Machine-learning estimates for real and hypothetical materials:

ML-r²SCAN run on amorphous Ga71Hf16Ni8Al5 (remark: a learned potential made the glass) finished: energy of formation from the elements = -0.17 eV/atom
ML-r²SCAN+rVV10 run on a-YNbHfOx (Y:Nb:Hf = 68:16:16) (remark: a learned potential made the glass) finished: energy of formation from the elements = -3.69 eV/atom
ML-r²SCAN+rVV10 run on a-BS (atomic ratio B:S = 20:80) (remark: a learned potential made the glass) finished: energy of formation from the elements = -0.28 eV/atom
ML-r²SCAN+rVV10 run on a-SiCN (atomic ratio Si:C:N = 39:20:41, mass density 2.098 g cm⁻³) (remark: a learned potential made the glass) finished: energy of formation from the elements = -0.43 eV/atom